Neither calculated nor measured, every value below is a machine-learned model's estimate of what the named method would find. Some random noise has been added.

The predicted minimum segregation energy (interface minus semiconductor interior, at the most favourable site) for an extra F atom between lattice sites in the interfacial region of barium (bcc)/silicon(001) (remark: an idealized interface), using ML-estimated DFT (r2SCAN), is -4.2 eV.
The value we adopt for the ML-estimated DFT (r2SCAN) segregation energy (energy change on moving the dopant from inside the semiconductor to its most stable interface site) of Pt at an interstitial site at the plane of contact between tungsten and germanium(111) (remark: an idealized interface) is -2.4 eV.
Density functional theory with ML-estimated DFT (r2SCAN) puts the bulk-to-interface segregation energy for Nb at an interstitial site at the junction of niobium (bcc) and SiGe(110) (remark: an idealized interface) at -2.6 eV.
For an extra Mo atom between lattice sites where nickel disilicide (fluorite type) meets silicon(110) (remark: an idealized interface), ML-estimated DFT (r2SCAN) gives the energy of segregation (dopant at the optimal interface site minus dopant in the semiconductor) as -2.40 eV.
ML-estimated DFT (r2SCAN) segregation energy (final minus initial energy as the dopant leaves the semiconductor interior for the best interface site) for Li at an interstitial site at the buried interface of ruthenium-covered silicon(110) (remark: an idealized interface): 0.10 eV.
In ML-estimated DFT (r2SCAN), the segregation energy per atom (most stable interface position minus a position inside the semiconductor) associated with substitutional Te at an interface site in the ZrMo2/silicon(111) stack (remark: an idealized interface) is about -1.9 eV.
The entry for an interstitial Ni atom at the interface that silicon(111) forms with Ag3Sb (remark: an idealized interface) records the ML-estimated DFT (r2SCAN) energy of segregation (dopant at the optimal interface site minus dopant in the semiconductor) as -0.7 eV.
As for the S_i defect where zirconium monogermanide meets germanium(111) (remark: an idealized interface), the segregation energy (final minus initial energy as the dopant leaves the semiconductor interior for the best interface site) with ML-estimated DFT (r2SCAN) comes out at -1.00 eV.
Turning to H at an interstitial site at an interface site in the hafnium/silicon(001) stack (remark: an idealized interface), the ML-estimated DFT (r2SCAN) minimum segregation energy (interface minus semiconductor interior, at the most favourable site) amounts to -1.9 eV.
Property: interfacial segregation energy; system: one Cu atom in an interstitial position located at the SiGe(001)/Y2In (relaxed from COD 1539401) boundary (remark: an idealized interface); ML-estimated DFT (r2SCAN) value: about -2.18 eV.
In the case of the Sn-on-Ge substitution placed at the ditungsten boride (relaxed from COD 1511333)-on-germanium(110) interface (remark: an idealized interface), the dopant segregation energy (best interface site relative to the semiconductor interior, negative if the interface is preferred) from ML-estimated DFT (r2SCAN) is -0.07 eV.
Note on an extra Cr atom between lattice sites at the interface of lanthanum monogermanide on silicon(111) (remark: an idealized interface): best-site segregation energy with ML-estimated DFT (r2SCAN) is -1.3 eV.
Entry for Zn on the Ge sublattice where C49-TiSi2 meets germanium(111) (remark: an idealized interface): ML-estimated DFT (r2SCAN) interfacial dopant segregation energy = about -0.9 eV.
Note that the ML-estimated DFT (r2SCAN) segregation energy for one P atom in place of a host Si atom in the interfacial region of nickel/silicon(001) (remark: an idealized interface) is about -0.8 eV.
ML-estimated DFT (r2SCAN) puts the segregation energy (negative when the best interface site is more stable than a site inside the semiconductor) for an interstitial Cl atom where tungsten meets SiGe(001) (remark: an idealized interface) at about -1.9 eV.
The ML-estimated DFT (r2SCAN) number for the best-site segregation energy (interface minus semiconductor interior) of an interface between copper and SiGe(110) containing Cr at an interstitial site (remark: an idealized interface) is -1.17 eV.
If you need the energy of segregation (dopant at the optimal interface site minus dopant in the semiconductor) for the tantalum nitride/germanium(001) heterointerface hosting Ni at an interstitial site (remark: an idealized interface), ML-estimated DFT (r2SCAN) gives -1.8 eV.
For an interstitial Zr atom at the junction of ZrPt3 and SiGe(110) (remark: an idealized interface), the interfacial dopant segregation energy at the ML-estimated DFT (r2SCAN) level of theory is -2.18 eV.
